A fitted model's guesses for possibly hypothetical materials (not calculations)

ML-HSE06 run on NaBSi2O6 (P-31m) finished: predicted band gap = 7.7 eV
ML-RPBE run on Sc-In-Sn compound Sc₂In₃Sn₃ (No. 47), (112) face finished: O adsorption energy (RPBE) = -0.8 eV
ML-r²SCAN+rVV10 run on La₄Y₁₂SiGe₃As₈Se₄ (No. 10) finished: formation enthalpy = -1.8 eV atom⁻¹
ML-r²SCAN+rVV10 run on ScFe₄Cl₂F₁₄ (No. 51) finished: effective mass of a hole (m*_h) = 4 m_e
ML-r²SCAN+rVV10 run on a-Hf₂₄.₇Zr₈.₁Si₂.₅O₅₃.₁N₁₁.₇ (remark: a learned potential made the glass) finished: mass density ρ_m = 8.3 g/cm^3
ML-r²SCAN+U on a learned potential's paths run on AlO(OH) (No. 12), vacancy-mediated O self-diffusion, ion charge: -2, path: the easiest finished: migration barrier E_m = 1.4 eV
ML-r2SCAN run on ordered BaZn₀.₅Mg₁.₅ (No. 69) finished: plasma energy ħω_p = 3.3 eV
ML-r2SCAN run on Y₃Fe₄Rh₂Ge₂B₄ (No. 139) finished: G = 87 GPa